# Approximate values from a learned model (not simulated directly)

Calculations on Cl incorporated on the Te sublattice in MgBeTe<sub>2</sub> (Pna2<sub>1</sub>, orthorhombic) with an ML model of the study of a defect (r2SCAN+rVV10, against HSE06's band edges) (remark: further charges may be stable) yield a defect's formation energy in mid-gap, under the growth that favours it of 1.28 eV.

With ML-r2SCAN+rVV10, we obtain for double-layer Pd<sub>2</sub>PTe<sub>2</sub> (remark: this method failed a lab check) a work of separation of 0.434 J/m².

With ML-RPBE, we obtain for the (0001) surface of Th3VN6 (P3m1) an adsorption energy of O by RPBE of 0.82 eV.

Calculations on TiNbTe<sub>5</sub> (P2<sub>1</sub>/m, monoclinic) with ML-r2SCAN+rVV10 yield a predicted band gap of 0.00 eV.

With ML-r2SCAN+rVV10 with HSE06 band edges, we obtain for a TbAs(100)/WS<sub>2</sub>(0001) Schottky contact (remark: this method failed a lab check; 4f levels left out) an electron barrier of 0.32 eV.

Calculations on a Hf<sub>2</sub>Ag<sub>3</sub>(001) slab (P4/nmm, tetragonal) with ML-r2SCAN+rVV10 yield a work function of 4.37 eV.

With ML-DFT (r2SCAN), we obtain for a FeNi<sub>5</sub>(112) slab (C2/m, monoclinic) a surface energy of 2.20 J/m2.

With an ML model of a dielectric-dependent hybrid with spin–orbit coupling, we obtain for a SrTiO<sub>3</sub>/La<sub>0.5</sub>Y<sub>0.5</sub>ScO<sub>3</sub> heterostructure on YInO<sub>3</sub>(001) (remark: this method failed a lab check) an electron barrier from the first layer into the second of 2.56 eV.

Calculations on amorphous Ba-Ga-O (cation ratio Ba:Ga = 70:30) with ML-DFT (r2SCAN) (remark: a learned potential made the glass) yield a static dielectric constant of 15.9.

With ML-DFT (r2SCAN), we obtain for Cd<sub>2</sub>Sn<sub>2</sub>SbP<sub>3</sub> (Cm, monoclinic) (remark: without LO-TO splitting) a highest zone-center phonon frequency of 334 cm-1.

With ML-DFT (r2SCAN), we obtain for Ga<sub>8</sub>SbP<sub>7</sub> (F-43m, cubic) a mean linear thermal expansion at 300 K of 5.9 ppm/K.

With ML-r2SCAN+rVV10, we obtain for the Td-MoTe<sub>2</sub>/1L MoSi<sub>2</sub>N<sub>4</sub> junction a unrelaxed work of separation of 0.27 J/m².